Rough figures, taken from calculations and perturbed at random

When a pair made of a sulfur atom occupying an oxygen lattice site and a lithium interstitial in low quartz (SiO2) is calculated with approximate HSE06 (remark: S_O–Li_i(+1) is lower with its parts further apart; S_O(+2) may not be converged; the host may rearrange around S_O(+2)), the binding energy (p-type limit, EF = Ev, positive = bound) is -2.03 eV.

When a pair made of a boron atom occupying a silicon lattice site and an oxygen interstitial in 4H-SiC is calculated with approximate HSE06 (remark: B_Si–O_i can rearrange into a lower defect), the binding energy (B_Si⁻ + O_i⁺ ⇌ (B_Si–O_i)⁰, positive = bound) is 1.76 eV.

We ran approximate HSE06 on Ba on Hf's site next to Ti on Hf's site in monoclinic HfO2 (P21/c) (remark: the host may rearrange around Ba_Hf–Ti_Hf(0); the host may rearrange around Ba_Hf(0)) and found that its binding energy (Ba_Hf⁰ + Ti_Hf⁰ ⇌ (Ba_Hf–Ti_Hf)⁰, positive = bound) is 1.21 eV.

We ran approximate HSE06 on a pair made of an aluminum atom occupying a hafnium lattice site and a nitrogen atom occupying an oxygen lattice site in ordered Hf0.5Zr0.5O2 (Pc, No. 7) (atomically ordered alloy) (remark: Al_Hf–N_O(+4) has rearranged away from the named sites; the host may rearrange around N_O(+5); N_O(+5) may not be converged) and found that its binding energy (Al_Hf⁻ + N_O⁵⁺ ⇌ (Al_Hf–N_O)⁴⁺, positive = bound) is 3 eV.